Machine-learning estimates, not calculations

ML-predicted r2SCAN+rVV10 predicts that I4/mcm Ni2B(211) grown on F-43m BP(100) (remark: this method failed a lab check: work of separation) has a work of separation of 3.68 J/m².